Compound & Symmetry & Functional & Highest longitudinal piezoelectric constant e [C/m2] \\
\hline
Cu2Co2O5 & Pna21 & ML-r2SCAN and HSE06 & 0.10 \\
BaPdTeO6 & P312, #149 & ML-r2SCAN & 0.32 \\
BaMg2BiSb & P3m1, #156 & ML-r2SCAN+rVV10 and r2SCAN & 0.02 \\
Ni3B7O13Cl & F-43c, #219 & ML-r2SCAN+U and HSE06 & 2.12 \\
MgCaO2 & P3121 & ML-r2SCAN & 1.01 \\
In3AlP4 & P-43m, #215 & ML-r2SCAN+rVV10 and r2SCAN & 0.02 \\
Ag2HgSiTeSe3 & Cm, #8 & ML-r2SCAN+rVV10 and r2SCAN & 0.52 \\
MnSiTeO6 & P312, #149 & ML-r2SCAN+U and HSE06 & 0.08 \\
TeS & C2, #5 & ML-r2SCAN+rVV10 and r2SCAN & 1.45 \\
molybdenum oxytrifluoride & P1, #1 & ML-r2SCAN+U and HSE06 & 2.87 \\
Pb3SiO8 & P3221 & ML-r2SCAN & 0.49 \\
ZnIn2SiAs4 & I-42m, #121 & ML-r2SCAN & 0.05 \\
NaLuMgWO6 & P2_1, #4 & ML-r2SCAN+U and HSE06 & 0.75 \\
seleninyl fluoride & P2_1, #4 & ML-r2SCAN & 0.32 \\
YCo(AsO4)2 & I-4m2, #119 & ML-r2SCAN+U and HSE06 & 0.62 \\
KAsS2 & Cc, #9 & ML-r2SCAN & 0.24 \\
Ba2MgNP & Cmc2_1, #36 & ML-r2SCAN+rVV10 and r2SCAN & 0.62 \\
CrSnPO5 & P4_12_12, #92 & ML-r2SCAN & 0.12 \\
Sr2PrInTe5 & Cmc2_1, #36 & ML-r2SCAN+rVV10 and r2SCAN & 0.30 \\
ScSn9SbSe3S15 & R3m, #160 & ML-r2SCAN+rVV10 and r2SCAN & 0.44 \\
lithium magnesium phosphate & I-4, #82 & ML-r2SCAN & 0.27 \\
SrIn2GeTeO9 & P1, #1 & ML-r2SCAN & 0.92 \\
Na3In2GaSe6 & C2, #5 & ML-r2SCAN+rVV10 and r2SCAN & 0.31 \\
BeGaAsTe & P2_1, #4 & ML-r2SCAN+rVV10 and r2SCAN & 0.23 \\